Rough figures, taken from calculations and perturbed at random

formula, space group, system, functional, result
wurtzite ZnO, -, Cu-vacancy pair (CuZn–VZn), approximate HSE06, transition level above valence band (-1/-2) 1.24 eV
molybdenite (MoS2), "P63/mmc, hexagonal", C-F pair (CS–FS), approximate HSE06, transition level above valence band (-1/-2) 1.1 eV
zinc-blende GaAs, F-43m, B on Ga's site next to C on As's site, approximate HSE06, binding energy (positive if they attract) (Fermi level at the conduction band's bottom) -0.53 eV
wurtzite GaN, -, Sc-Li pair (Sc_Ga–Li_i), approximate HSE06, binding energy (positive if they attract) (Fermi level at the valence band's top) 0.01 eV